Estimated by a model fitted to DFT

A nickel–carbon defect pair (NiHf–CO) in monoclinic HfO2 in P2_1/c was studied in surrogate HSE (remark: shallow levels aren't counted), where its transition level (4-/5-) above Ev equals 5.65 eV. Within ML-HSE, a vacancy of Si next to interstitial vanadium (V, which isn't a vacancy) in diamond cubic Si in Fd-3m is found to have a pair binding energy (positive if bound) for Fermi level at the conduction band minimum of 2.85 eV. A barium–silver defect pair (BaIn–AgIn) in bixbyite In2O3 was studied in ML-predicted HSE, where its pair binding energy (positive if bound) for Ag_In• + Ba_In× ⇌ (Ag_In–Ba_In)• equals 0.88 eV. Within ML-predicted HSE, an iron–niobium defect pair (Fe_i–Nb_Sn) in cassiterite (O2Sn) is found to have a pair binding energy (positive if bound) for Nb_Sn• + Fe_i••• ⇌ (Nb_Sn–Fe_i)•••• of -0.95 eV. Within surrogate HSE, Ca on Si's site next to In on Si's site in beta-Si3N4 in P63/m (remark: shallow levels aren't counted) is found to have a triple acceptor level (2-/3-) above Ev of 2.62 eV. A cobalt–iron defect pair (Co_i–Fe_Al) in 2H-AlN was studied in surrogate HSE (remark: shallow levels aren't counted), where its double acceptor level (1-/2-) above Ev equals 5.53 eV. Ag on Hf's site next to Y on Zr's site in HfZrO4 in Pc (an ordered alloy) was studied in ML-estimated HSE (remark: shallow levels aren't counted), where its transition level (3-/4-) above Ev equals 1.95 eV. Within ML-estimated HSE, a sulfur–rhenium defect pair (SO–ReSi) in alpha-quartz O2Si in P3_221 is found to have a pair binding energy (positive if bound) for Re_Si• + S_O× ⇌ (Re_Si–S_O)• of 0.79 eV.